Surrogate-model predictions for materials that may not exist.

Formula; Space group; Functional; Poisson ratio
Eu3InO; Pm-3m, No. 221; ML-r2SCAN; 0.247
La3Zn2; I4/mmm, No. 139; ML-r2SCAN; 0.246
HfMn4AlPd5Rh5; C2; ML-r2SCAN; 0.329
InTa2Sb2S2; Imm2, No. 44; ML-r2SCAN; 0.279
C10H12O14Dy2; P-1, No. 2; ML-r2SCAN+rVV10; 0.298
ZnAlGeN3; Cc, No. 9; ML-r2SCAN+rVV10; 0.260
Ti4CMn2; I4/mmm, No. 139; ML-r2SCAN; 0.242
Na2RhH5; P-3m1, No. 164; ML-r2SCAN; 0.248